Estimated by a model fitted to DFT

Task: estimate the surrogate r2SCAN+rVV10 result for monoclinic SrAl$_4$O$_7$ (001) grown on tetragonal CdZnTe$_2$ (100) [zincblende (110)].
Answer: work per unit area to separate the interface into two free surfaces 1.06 J/m^2

Task: estimate the surrogate r2SCAN+rVV10 result for cubic Laves phase PrMg$_2$ (110) grown on tetragonal InGaSb$_2$ (100) [zincblende (110)] (remark: this method failed a lab check: work of separation).
Answer: work per unit area to separate the interface into two free surfaces 1.94 J/m^2